Estimates from a network trained on simulations for possibly hypothetical materials (not calculations):

| Formula | Space group | System | Functional | Remark | Result |
|---|---|---|---|---|---|
| orthorhombic ordered MgTe0.2Se0.6S0.2 | Pbam, No. 55 | - | ML-r²SCAN | - | shear modulus 38.4 GPa |
| In0.1875Ga0.8125As0.6875Sb0.3125/InxAl1−xAs (x = 0.3125) heterojunction, coherently strained to (110)-oriented InP | - | - | ML-HSE06 with spin–orbit coupling | this method failed a lab check | valence band offset E_v(In0.1875Ga0.8125As0.6875Sb0.3125) − E_v(In0.3125Al0.6875As) 0.61 eV |
| β-Ga2O3(010) contacted by RuGa | - | - | ML-r2SCAN with HSE06 band edges | this method failed a lab check | n-SBH 0.69 eV |
| Ru with Ti in solid solution (500 K) | - | - | ML-r²SCAN | - | ΔG_seg at grain boundaries -0.28 eV |
| amorphous Ta24Ga12Se64 | - | - | ML-r2SCAN+rVV10 | a learned potential made the glass | Young's modulus of elasticity 38.9 GPa |
| rhombohedral Zr2Si2AsO | R-3m, No. 166 | - | ML-r²SCAN | - | bulk modulus B 131 GPa |
| Cu(100)/1L GeSe | - | - | ML-r2SCAN+rVV10 with HSE06 band edges | this method failed a lab check | n-SBH 0.81 eV |
| wurtzite-stannite Cu2CdSiS4(110) on antifluorite Na2O(110) | - | - | ML-r2SCAN+rVV10 | this method failed a lab check | work of separation per unit area 0.87 J m-2 |
| SiO2/HfO2 (amorphous, dipole layer: Rb oxide) | - | - | ML-r²SCAN | a learned potential made the glass; this method failed a lab check; the HfO2 is largely crystalline | V_th shift -2.192 V |
| tetragonal Sn2Ti12La6Te6O17 | P4/mmm, No. 123 | - | ML-r2SCAN+rVV10 | - | estimated energy band gap 0.00 eV |
| rhombohedral ordered Cs0.5K1.5H6Pt | R-3, No. 148 | (10-10) slab | ML-r²SCAN | - | ionization potential (IP) 5.14 eV |
| GaAs0.75P0.25/AlAs on GaP(001) | - | - | ML-HSE06 with spin–orbit coupling | this method failed a lab check | valence band offset E_v(GaAs0.75P0.25) − E_v(AlAs) 0.47 eV |
| SrHfxTi1−xO3 (x = 0.25)/CaZrO3 heterojunction, coherently strained to (001)-oriented BaHf0.25Ti0.75O3 | - | - | an ML model of a dielectric-dependent hybrid with spin–orbit coupling | this method failed a lab check | valence band offset E_v(SrHf0.25Ti0.75O3) − E_v(CaZrO3) 0.61 eV |
| orthorhombic Ag5V | Cmmm, No. 65 | - | ML-HSE | - | estimated energy band gap 0.00 eV |
| Si1−xGex (x = 0.15625)/Si1−xGex (x = 0.53125) heterojunction, coherently strained to (001)-oriented Si0.75Ge0.25 | - | - | ML-HSE06 with spin–orbit coupling | this method failed a lab check | conduction band offset E_c(Si0.46875Ge0.53125) − E_c(Si0.84375Ge0.15625) 0.22 eV |
| orthorhombic NbCdRbO4 | Pnma, No. 62 | (100) slab | ML-r²SCAN | - | ionization potential (IP) 5.20 eV |
| monoclinic ordered ZnSnAs0.5P1.5 | C2, No. 5 | interstitial Zn diffusion, ion charge: 2, path: the easiest | ML-r2SCAN on a learned potential's paths | - | diffusion energy barrier 0.55 eV |
| amorphous Ge48Si10Se21Te21 | - | - | an ML model of a learned potential | - | mass per unit volume 4.68 g/cc |
| tetragonal PdMn3 | I4/mmm, No. 139 | - | ML-r²SCAN | - | shear modulus 60 GPa |
| amorphous AlN (atomic ratio Al:N = 81:19, density 2.615 g/cm³) | - | - | ML-r2SCAN+rVV10 | a learned potential made the glass | Young's modulus of elasticity 146 GPa |
| tetragonal RhPtTi | P4/mmm, No. 123 | - | ML-r²SCAN | without LO-TO splitting | highest optical phonon frequency at Γ 243 cm-1 |
| trigonal Ta2Zn2Cd2O9 | P-3c1, No. 165 | - | ML-r²SCAN | - | effective mass of a hole (m*_h) 2.23 m0 |
| monoclinic TlSi6As | P2_1/c, No. 14 | temperature: 300 | ML-r²SCAN | - | lattice contribution to the thermal conductivity at 300 K (directional average, single isotope per element, r2SCAN + BTE) 4.9 W m-1 K-1 |
| hexagonal gallium(III) arsenide (GaAs) | P6_3mc, No. 186 | Sn on the Ga site (SnGa) | ML-HSE | further charges may be stable | (0/-1) acceptor level above the valence band 1.52 eV |